Machine-learning estimates, not calculations

Pbam Ti9Se2(010) on P-3m1 Ag2F(01-11) / ML-predicted r2SCAN+rVV10 / work of separation per unit area 2.5 J/m^2
Ba<sub>3</sub>P<sub>2</sub>O<sub>8</sub>(0001)/BiTaO<sub>4</sub>(010) / ML-predicted r2SCAN+rVV10 / work of separation per unit area 0.7 J/m^2
WC(11-20)/Cr(110) / ML-predicted r2SCAN+rVV10 / work of separation per unit area 4.5 J/m^2
Be(0001)/orthorhombic perovskite-type LaScO<sub>3</sub>(100) / ML-predicted r2SCAN+rVV10 (remark: this method failed a lab check: a work of adhesion's change between two substrates) / interface separation energy 1.4 J/m^2
RuAl(110)/Ca-terminated orthorhombic perovskite-type CaZrO<sub>3</sub>(010) / ML-predicted r2SCAN+rVV10 (remark: this method failed a lab check: a work of adhesion's change between two substrates) / interface separation energy 1.2 J/m^2
Pm-3m BaMoO3(110) on C2/m Ti8Se3(001) / ML-predicted r2SCAN+rVV10 / work of separation per unit area 2.5 J/m^2
LiCoO₂ (0001) [R3̄m]/NaI (100) [Fm3̄m] / ML-predicted r2SCAN+rVV10 / work of separation per unit area 0.3 J/m^2
Pd<sub>4</sub>Se(100)/YCuO<sub>2</sub>(10-10) / ML-predicted r2SCAN+rVV10 (remark: this method failed a lab check: work of separation) / work of separation per unit area 1.4 J/m^2
P4/nmm BaHBr(001) on I4/mcm RbN3(001) / ML-predicted r2SCAN+rVV10 / work of separation per unit area 0.4 J/m^2
TaAs<sub>2</sub>(20-1)/SrMoO<sub>4</sub>(101) / ML-predicted r2SCAN+rVV10 (remark: this method failed a lab check: work of separation) / work of separation per unit area 0.5 J/m^2
Ho(10-10)/PdSi(011) / ML-predicted r2SCAN+rVV10 / work of separation per unit area 3.7 J/m^2
Gd<sub>2</sub>BiO<sub>2</sub>(101)/Ti<sub>2</sub>AlC(0001) / ML-predicted r2SCAN+rVV10 / work of separation per unit area 2.9 J/m^2
I4mm Pb2ZrTiO6(110) [perovskite (100)] on P-43m Cu3TaSe4(100) / ML-predicted r2SCAN+rVV10 / work of separation per unit area 0.9 J/m^2
NbP(103)/In(101) / ML-predicted r2SCAN+rVV10 / work of separation per unit area 1.4 J/m^2
K<sub>2</sub>S(110)/BaMgF<sub>4</sub>(010) / ML-predicted r2SCAN+rVV10 / work of separation per unit area 0.5 J/m^2
Ni(001)/rock salt-type ZrC(110) / ML-predicted r2SCAN+rVV10 (remark: this method has passed no lab check, and failed one on pairs that react) / interface separation energy 4.6 J/m^2
Pm-3m Ba3SnO(110) on Pm-3m KTaO3(110) / ML-predicted r2SCAN+rVV10 (remark: this method failed a lab check: work of separation) / work of separation per unit area 0.9 J/m^2
Pd<sub>2</sub>Ge(10-10)/tetragonal ZrO<sub>2</sub>(100) / ML-predicted r2SCAN+rVV10 (remark: this method failed a lab check: work of separation) / work of separation per unit area 1.2 J/m^2
YGe(001)/SrTl(110) / ML-predicted r2SCAN+rVV10 / work of separation per unit area 1.2 J/m^2
Cu<sub>3</sub>Al(100)/CdP<sub>2</sub>(100) / ML-predicted r2SCAN+rVV10 (remark: this method failed a lab check: work of separation) / work of separation per unit area 1.2 J/m^2
LaZn(110)/Ti<sub>5</sub>Te<sub>4</sub>(100) / ML-predicted r2SCAN+rVV10 / work of separation per unit area 1 J/m^2
PtCoO<sub>2</sub>(0001)/NiAl(111) / ML-predicted r2SCAN+rVV10 / work of separation per unit area 5.4 J/m^2
Pt(110)/NiMnSb(110) / ML-predicted r2SCAN+rVV10 / work of separation per unit area 3.9 J/m^2
Pd<sub>3</sub>Sn(111)/Na(110) / ML-predicted r2SCAN+rVV10 / work of separation per unit area 1.5 J/m^2
CuBSe<sub>2</sub>(101)/SrTiO<sub>3</sub>(110) / ML-predicted r2SCAN+rVV10 / work of separation per unit area 1 J/m^2
Mo<sub>3</sub>Ga(111)/CaZn<sub>2</sub>P<sub>2</sub>(0001) / ML-predicted r2SCAN+rVV10 (remark: this method failed a lab check: work of separation) / work of separation per unit area 3.2 J/m^2
HfSi<sub>2</sub>(010)/AlInN<sub>2</sub>(010) [wurtzite (10-10)] / ML-predicted r2SCAN+rVV10 (remark: this method failed a lab check: work of separation) / work of separation per unit area 2.6 J/m^2
P-31m PbSb2O6(11-20) on P63/mmc K3Bi(0001) / ML-predicted r2SCAN+rVV10 / work of separation per unit area 1 J/m^2
Li(100)/TiSi<sub>2</sub>(001) (Fddd) / ML-predicted r2SCAN+rVV10 / work of separation per unit area 1.6 J/m^2
Ca<sub>3</sub>GeO(121)/BaB<sub>2</sub>Se<sub>6</sub>(001) / ML-predicted r2SCAN+rVV10 / work of separation per unit area 0.9 J/m^2
Au(111)/SnTe(111) / ML-predicted r2SCAN+rVV10 (remark: this method failed a lab check: work of separation) / work of separation per unit area 0.9 J/m^2
NbSi<sub>2</sub>(0001)/Ni(111) / ML-predicted r2SCAN+rVV10 / work of separation per unit area 4.5 J/m^2